All results below come from a machine-learned surrogate that estimates what the named method would give; none is a calculation or measurement. Some random noise has been added.

With ML-r2SCAN+rVV10, the film-substrate work of separation (including relaxation, with the impurity remaining on the surface where it is more stable) for TiAl(101) on Al-ended 211 MAX-type Ti2AlN(0001) with Si impurities at 6.5e14 cm⁻² where the two meet (remark: this method has passed no lab check, and failed one on pairs that react) is 2.1 J/m².
System: the N_Ge substitutional defect where PtIn2 meets Ge(110) (remark: an idealized interface); functional: ML-r2SCAN; dopant segregation energy (positive if the dopant prefers the semiconductor interior to every interface site): -2.0 eV.
Property: total binding energy (neutral cluster relative to all its separate neutral parts, positive if bound); system: the vacancy-dopant cluster Ga2SeV in silicon; ML-HSE06 value: about 5.7 eV.
The ML-r2SCAN+rVV10 number for the relaxed separation work (lower of the values for leaving the impurity on the film or on the substrate) of Ru(0001) on LiF(001) (rock salt structure) with 1.3e15 atoms/cm² of Cl trapped beneath the film (remark: this method failed a lab check: a work of adhesion's change between two substrates) is 0.3 J/m2.
Density functional theory with ML-HSE06 puts the interstitial-to-cluster binding energy for Si (Fd-3m) containing interstitial Co attached to a vacancy with four Ge on neighbouring lattice sites (remark: all defects neutral) at 3.61 eV.
Method: ML-HSE06; property: neutral complex binding energy; structure: a complex of substitutional Ga and the Ti-on-Si substitution at nearest-neighbour separation in silicon; value: 0.31 eV.
Note on an extra Na atom between lattice sites and the Ru interstitial side by side in zinc-blende GaP: pair binding energy (energy of the isolated neutral defects minus that of the neutral pair) with ML-HSE06 is 1.0 eV.
The ML-r2SCAN prediction for the dopant segregation energy (positive if the dopant prefers the semiconductor interior to every interface site) of the Zn_Ge substitutional defect in the interfacial region of Hf2Si/Ge(001) (remark: an idealized interface) is -1.21 eV.
